Surrogate-model predictions

ZnTe (F-43m), Ta atom at an interstitial site in the +3 charge state, zinc-blende / ML-r2SCAN / long-range migration barrier: 1.55 eV
wurtzite ZnO, P substituting O and migrating via a O vacancy, q = +1 / estimated r2SCAN / energy barrier for diffusion (excluding formation): 1.78 eV
cuprite Cu2O, Ga_i(+3) / surrogate HSE06 / migration enthalpy: 0.62 eV
garnet Y3Al5O12, La in interstitial configuration, q = +3 / estimated HSE06 / migration barrier: 1.75 eV
AlAs, Pd(i) in charge state 0, zinc-blende / ML-predicted HSE06 / migration barrier: 0.47 eV
rock-salt TaC, Pd on Ta moving with a neighbouring V_Ta / estimated r2SCAN / energy barrier for diffusion (excluding formation): 4.16 eV
Y2O3 (Ia-3), migration of interstitial phosphorus, bixbyite, charge -1 / ML-estimated HSE06 / energy barrier for diffusion (excluding formation): 1.45 eV
polar orthorhombic HfO2, Hf-site In with an adjacent Hf vacancy in the -5 charge state / surrogate r2SCAN / migration barrier: 2.37 eV
ZrSiO4, Pt atom at an interstitial site in charge state +4, zircon-type / surrogate HSE06 / energy barrier for diffusion (excluding formation): 1.4 eV
SiC (F-43m), +1 state of mobile interstitial Fe, 3C / ML-estimated r2SCAN / migration enthalpy: 2.57 eV
AlN (P63mc), interstitial S atoms [+2], wurtzite / surrogate r2SCAN / energy barrier for diffusion (excluding formation): 1.72 eV
La2O3 (P-3m1), interstitial Cu in charge state 0, hexagonal / ML-r2SCAN / rate-limiting migration barrier: 0.49 eV
Sc2O3, vacancy-mediated Sr_Sc (V_Sc partner) in the -4 charge state, bixbyite / ML-r2SCAN / diffusion barrier: 2.6 eV
MgO (Fm-3m), interstitial Ti atom, q = +3, rock-salt / estimated HSE06 / diffusion barrier: 1.67 eV
germanium, W on Ge moving with a neighbouring V_Ge with charge -1 / estimated HSE06 / diffusion barrier: 1.58 eV
InGaAs2 (P-4m2), F on As moving with a neighbouring V_As in charge state +3, ordered zinc-blende / ML-estimated r2SCAN / diffusion barrier: 2.12 eV
Ga2O3 (C2/m), interstitial Mo diffusion, β-phase, charge +3 / surrogate HSE06 / activation energy for migration: 1.43 eV
CaF2, Nb_Ca-V_Ca pair [+1], fluorite-type / ML-r2SCAN / activation energy for migration: 3.14 eV
bulk 2H-MoS2, Bi in interstitial configuration [-1] / ML-HSE06 / rate-limiting migration barrier: 1.26 eV
GeO2, interstitial Sb atoms carrying total charge +1, α-quartz / ML-estimated r2SCAN / kinetic barrier to long-range diffusion: 0.92 eV
diamond, interstitially diffusing Ag [0] / ML-estimated r2SCAN / migration enthalpy: 2.05 eV
HfSiO4 (I41/amd), As_i in charge state +5, zircon-type / surrogate r2SCAN / migration barrier: 1.52 eV
wurtzite GaN, P on interstitial sites in charge state +5 / ML-estimated r2SCAN / migration barrier: 2.35 eV
ZnS, F interstitial carrying total charge +1, zinc-blende / ML-predicted r2SCAN / activation energy for migration: 1.36 eV